# Learned estimates of DFT results for materials that may not exist (not simulated directly)

ML-r2SCAN+rVV10 run on Sr2H2ICl in P4mm finished: electron effective mass along c = 0.7 mₑ
ML-r²SCAN run on Ga4Zr4La3 in P-1 finished: volume-normalised absorption cross-section of a small spherical particle in water over 400–700 nm = 15 μm²/μm³
ML-r2SCAN+rVV10 and r2SCAN run on Sr4TeSe2S in P4/nmm finished: Fröhlich polaron constant α of conduction electrons = 1.7
ML-r2SCAN shifted to the HSE06 gap run on AgYO2 in P-421m finished: optical birefringence at 589 nm = 0.05
ML-r2SCAN+U run on CoMnCuO6 in C2/c finished: estimated band gap with SOC = 0.4 eV
ML-r2SCAN + SOC run on Si16H12F3NO3 in P-1 finished: CB spin-splitting coefficient α = 0.000 eV Å
ML-r²SCAN run on Be3Ta5Y3Si4 in Pm finished: imaginary part of the dielectric constant due to interband transitions at 2 eV = 17
ML-r2SCAN with HSE06 band edges run on Sc2S3 in P-1, interstitial H, in the growth that favours it most (remark: further charges may be stable) finished: ΔEf(q = +1) with the Fermi energy at the VBM = 0.0 eV